Machine-learning estimates, not calculations

| Formula | Method | Remark | Work of separation [J/m²] |
|---|---|---|---|
| orthorhombic Pd₃B(001)/rhombohedral LaAlO₃(101̄4) | ML-estimated r2SCAN+rVV10 | this method failed a lab check: work of separation | 1.73 |